A fitted model's guesses for materials that may not exist (not calculations).

When RuAl(110)/ilmenite-structured MgTiO₃(101̄4) is calculated with ML-r2SCAN+rVV10 (remark: this method failed a lab check), the work of separation is 1.26 J/m².
We ran ML-r2SCAN+rVV10 on Bi(0001)/MnP-structured NiSi(111) (remark: this method failed a lab check) and found that its work of separation is 1.04 J/m².
We ran ML-r2SCAN+rVV10 on Os(0001)/fluorite-structured PbF₂(111) (remark: this method failed a lab check) and found that its work of separation is 0.90 J/m².
When Sn(100)/anti-rutile-structured Ti₂N(101) is calculated with ML-r2SCAN+rVV10 (remark: this method failed a lab check), the work of separation is 2.40 J/m².
When In(101) on SnO2(100) (rutile structure) is calculated with ML-r2SCAN+rVV10 (remark: this method failed a lab check), the work of separation is 0.90 J/m².
When AgMg(110) on Pb-ended PbTiO3(100) (tetragonal perovskite structure) is calculated with ML-r2SCAN+rVV10 (remark: this method failed a lab check), the work of separation is 0.74 J/m².
When Ag(001)/MoSi-ended W5Si3-structured Mo₅Si₃(110) is calculated with ML-r2SCAN+rVV10 (remark: this method failed a lab check), the work of separation is 2.54 J/m².
When Cu(001) on TiO2(100) (rutile structure) is calculated with ML-r2SCAN+rVV10 (remark: this method failed a lab check), the work of separation is 0.89 J/m².
We ran ML-r2SCAN+rVV10 on Ru(0001)/Co-ended FeSi-structured CoSi(111) (remark: this method failed a lab check) and found that its work of separation is 4.30 J/m².
We ran ML-r2SCAN+rVV10 on K(110) on In2O3(0001) (corundum structure) (remark: this method failed a lab check) and found that its work of separation is 1.38 J/m².
When V(110)/Ti-ended 211 MAX-structured Ti₂GaC(0001) is calculated with ML-r2SCAN+rVV10 (remark: this method failed a lab check), the work of separation is 4.76 J/m².
When CuZn(110) on ThO2(110) (fluorite structure) is calculated with ML-r2SCAN+rVV10 (remark: this method failed a lab check), the work of separation is 0.94 J/m².
We ran ML-r2SCAN+rVV10 on Ag(001) on K-ended KMgF3(001) (cubic perovskite structure) (remark: this method failed a lab check) and found that its work of separation is 0.30 J/m².
We ran ML-r2SCAN+rVV10 on Ba(110)/B-type pentoxide-structured Nb₂O₅(111) (remark: this method failed a lab check) and found that its work of separation is 2.08 J/m².
When Sb(0001)/rock salt-structured NaCl(110) is calculated with ML-r2SCAN+rVV10 (remark: this method failed a lab check), the work of separation is 0.23 J/m².
When CuAu(101) on B-ended TiB2(0001) (aluminium diboride structure) is calculated with ML-r2SCAN+rVV10 (remark: this method failed a lab check), the work of separation is 3.24 J/m².
We ran ML-r2SCAN+rVV10 on Pb(001)/Al-ended γ-LiAlO2-structured LiAlO₂(101) (remark: this method failed a lab check) and found that its work of separation is 0.59 J/m².
We ran ML-r2SCAN+rVV10 on Co(0001)/CuAl2-structured Ta₂Si(101) (remark: this method failed a lab check) and found that its work of separation is 4.47 J/m².
We ran ML-r2SCAN+rVV10 on Ta(110)/litharge-structured SnO(001) (remark: this method failed a lab check) and found that its work of separation is 1.67 J/m².
We ran ML-r2SCAN+rVV10 on Bi(0001)/TiSi-ended Mn5Si3-structured Ti₅Si₃(0001) (remark: this method failed a lab check) and found that its work of separation is 1.28 J/m².
When In(101)/GeO₂(110) (rutile type) is calculated with ML-r2SCAN+rVV10 (remark: this method failed a lab check), the work of separation is 1.02 J/m².
We ran ML-r2SCAN+rVV10 on Pb(001)/rutile-structured SnO₂(110) (remark: this method failed a lab check) and found that its work of separation is 1.05 J/m².
When W(110)/wolframite-structured InTaO₄(1̄11) is calculated with ML-r2SCAN+rVV10 (remark: this method failed a lab check), the work of separation is 2.19 J/m².
We ran ML-r2SCAN+rVV10 on K(110)/Ti-ended orthorhombic perovskite-structured CaTiO₃(010) (remark: this method failed a lab check) and found that its work of separation is 0.95 J/m².